According to ML-r2SCAN with HSE06 band edges, Cs on Ba's site in Ba3(PO4)2 (space group R-3m) (remark: further charges may be stable) has a transition level above valence band (0/-1) of 1.33 eV.

According to ML-DFT-HSE06, a Fe dopant on a Zn site in ZnGa3ON3 (space group P1, No. 1) (remark: further charges may be stable) has a transition level above valence band (0/-1) of 3.10 eV.